Estimated by a model fitted to DFT

Crystal; Symmetry; System; Functional; Result
wurtzite GaN; -; Sr-on-Ga substitution as a nearest neighbour of an interstitial Be atom; ML-estimated HSE06; fixed-charge binding energy (q = +1) 1.54 eV
zinc-blende GaAs; F-43m; one Ge atom in place of a host Ga atom in the first coordination shell of Mg substituting for Ga; estimated HSE06; E_B (neutral) 1.64 eV
anatase TiO2; -; nearest-neighbor pair of Si at a Ti site and As on the Ti site; ML-estimated HSE06; fixed-charge binding energy for As_Ti(-1) + Si_Ti(0) → As_Ti–Si_Ti(-1) 0.26 eV
3C-SiC; -; nearest-neighbour configuration of Te occupying one C site and a vacancy left by a missing Si atom; ML-estimated HSE06; binding energy for E_F pinned at the valence band's top 2.85 eV
rutile SnO2; -; In at a site normally held by Sn next to one In atom in place of a host Sn atom; estimated HSE06; energy released by the reaction In_Sn(0) + In_Sn(+1) → In_Sn–In_Sn(+1) 0.6 eV
In0.5Ga0.5As, with In and Ga in alternate (001) planes (the real alloy is mostly random); -; Mg on In's site next to a vacancy of Ga; ML-HSE06; binding energy when E_F lies at the conduction band's bottom -0.44 eV
diamond cubic Si; Fd-3m; substitutional Ag on the Si site immediately neighbouring the Cr interstitial; surrogate HSE06; binding energy (positive if they attract) (Fermi level at the conduction band's bottom) 1.63 eV
bixbyite In2O3; -; F-on-O substitution with the Li_i defect as its nearest neighbour; surrogate HSE06; binding energy (positive if they attract) (between neutral defects) -0.35 eV
zircon-type ZrSiO4; -; interstitial Fe immediately neighbouring F at a site normally held by O; surrogate HSE06; binding energy evaluated at mid-gap -0.26 eV
wurtzite AlN; -; single In atom replacing Al directly beside substitutional Ta on the Al site; ML-HSE06; complex binding energy with E_F at the conduction band's bottom 0.33 eV
monoclinic ZrO2; P21/c; Ta atom occupying a Zr site paired with a Cl interstitial; ML-predicted HSE06; Fermi-level-dependent binding energy at the host's own trapped hole's level -0.31 eV
HfO2; Pca21; B on the Hf site next to a Hf vacancy; ML-estimated HSE06; binding energy with pair and constituents neutral 1.37 eV
rutile GeO2; P42/mnm; Ge on O's site next to interstitial vanadium (V, which isn't a vacancy); ML-HSE06; Eb (positive = bound) for (Ge_{O}–vanadium_{i})••• from Ge_{O}• + vanadium_{i}•• 1.31 eV
HfZrO4; Pc; complex of Al replacing a Zr atom and Sr at a Hf site, an ordered alloy; ML-HSE06; binding energy associated with Al_Zr(-1) + Sr_Hf(0) → Al_Zr–Sr_Hf(-1) 1.31 eV
β-Ga2O3; C2/m; interstitial Cu next to interstitial Mn; estimated HSE06; binding energy with the Fermi level at the conduction band's bottom 0.56 eV
sinoite (Si2N2O); -; Ni at an interstitial site immediately neighbouring a single Sc atom replacing Si; ML-HSE06; charge-conserving binding energy for Sc_Si(0) + Ni_i(+1) → Sc_Si–Ni_i(+1) 1.59 eV
cubic ZnS; -; Zr_Zn substitutional defect in the first coordination shell of Na at a site normally held by Zn; ML-HSE06; binding energy of the +1 complex 0.92 eV
fluorite CeO2; -; nearest-neighbour configuration of the Fe_Ce substitutional defect and the Sb_Ce substitutional defect; estimated HSE06; binding energy (positive if they attract) (Fe_Ce(+1) + Sb_Ce(+1) → Fe_Ce–Sb_Ce(+2)) 0.16 eV
InGaZnO4; P2/m; Be_Zn substitutional defect next to Li substituting for Ga, an ordered alloy; ML-HSE06; Fermi-level-dependent binding energy at the valence band's top 0.23 eV
α-quartz SiO2; -; complex of a vacant Si site and interstitial F; surrogate HSE06; pair binding energy at total charge -5 -1.56 eV
tetragonal SrTiO3; -; Cr at an interstitial site in the first coordination shell of one Nb atom in place of a host Ti atom; ML-HSE06; binding energy in the neutral charge state 0.03 eV
corundum (Al2O3); -; titanium replacing an aluminum atom beside scandium substituting for aluminum; surrogate HSE06; pair binding energy at total charge -1 0.36 eV
cubic diamond (C); -; one As atom in place of a host C atom and Cr at an interstitial site on neighbouring sites; surrogate HSE06; neutral binding energy 3.1 eV
zinc-blende InP; F-43m; one Ca atom in place of a host In atom next to Co at an interstitial site; estimated HSE06; neutral binding energy 1.88 eV